Machine-learning estimates, not calculations

Compound, Method, Remark, Ideal work of separation [J m⁻²]
TiSe₂(0001)/hexagonal MoS₂(0001) junction, estimated r²SCAN+rVV10, this method failed a lab check: work of separation, 0.3
Fm-3m VN(100) on I-42d AgAlTe2(110), estimated r²SCAN+rVV10, this method failed a lab check: work of separation, 0.8
P6/mmm HfB2(11-20) on Pna21 CdP2(100), estimated r²SCAN+rVV10, this method failed a lab check: work of separation, 1.9
ThIr₅(11-21)/NiAl(110) junction, estimated r²SCAN+rVV10, -, 3.9
CuAl(11-2)/BaBiO₃(111) junction, estimated r²SCAN+rVV10, this method failed a lab check: work of separation, 2.8
TaIrTe₄(001)/PbF₂(110) junction, estimated r²SCAN+rVV10, this method failed a lab check: work of separation, 0.2
NaYS₂(0001)/PbBr₂(001) junction, estimated r²SCAN+rVV10, -, 0.3
HoN(100)/NaLuS₂(10-14) junction, estimated r²SCAN+rVV10, -, 0.8
P6/mmm TiB2(10-11) on F-43m InSb(110), estimated r²SCAN+rVV10, this method failed a lab check: work of separation, 1.3
ScS(100)/NiSb(10-10) junction, estimated r²SCAN+rVV10, -, 1
HfMo₂(111)/Mo₂C(010) junction, estimated r²SCAN+rVV10, -, 5.4
C2/c Cu6Sn5(001) on Fd-3m LuIr2(110), estimated r²SCAN+rVV10, -, 3.6
ZrH₂(112)/tetragonal ZrO₂(001) junction, estimated r²SCAN+rVV10, this method failed a lab check: work of separation, 1.6
I-43d Cu15Si4(100) on P41212 Ti5Si4(001), estimated r²SCAN+rVV10, -, 3.6
Ti₂N(110)/TaC(100) junction, estimated r²SCAN+rVV10, -, 3.3
FeCo(110)/MgSe(100) junction, estimated r²SCAN+rVV10, this method failed a lab check: work of separation, 1.3